These calculated values have been blurred a little, so none is exact

Within approximate HSE, silicon substituting for hafnium complexed with the hafnium vacancy in monoclinic HfO2 (remark: the host may rearrange around Si_Hf–v_Hf(0); Si_Hf–v_Hf can rearrange into a lower defect; the host may rearrange around v_Hf(0)) is found to have a binding energy (positive if they attract) (between neutral defects) of 0.84 eV.